About these data: all values are estimated by a machine-learned model of the named method and are neither calculated nor measured. Some random noise has been added.

Note that the ML-estimated r2SCAN best-site segregation energy for one S atom in an interstitial position sitting between the TiB film and the Si(110) surface (remark: an idealized interface) is -2.5 eV.
The interface segregation energy (referenced to the dopant inside the semiconductor, negative if the best interface site attracts it) for In on a host lattice site sitting between the YGa film and the Si(111) surface (remark: an idealized interface), according to ML-estimated r2SCAN, is about -2.11 eV.
Next is an extra Cr atom between lattice sites at the boundary between SiGe(001) and a film of Ni$_3$Ge (Cu3Au type) (remark: an idealized interface), where ML-estimated r2SCAN puts the interfacial segregation energy (energy at the preferred interface site, taking the semiconductor interior as zero) at -2.1 eV.
Entry for ErS on Si(111) with an interstitial Al atom at the interface (remark: an idealized interface): ML-estimated r2SCAN best-site segregation energy (interface minus semiconductor interior) = -2.7 eV.
When interstitial B sitting between the Sc$_{0.8}$Y$_{0.2}$O$_{1.5}$ film and the Si(001) surface (remark: an idealized interface; a learned potential made the glass) is treated with ML-estimated r2SCAN, the bulk-to-interface segregation energy is about -0.9 eV.
For the energy of segregation (dopant at the optimal interface site minus dopant in the semiconductor) for the N_i defect at the Si(001) face beneath a layer of YIr (remark: an idealized interface), the ML-estimated r2SCAN value is -2.41 eV.
Estimated segregation energy (minimum dopant energy over interface sites minus its energy within the semiconductor) for a single Li interstitial placed at the PdGe-on-Ge(001) interface (remark: an idealized interface) (ML-estimated r2SCAN): -0.4 eV.
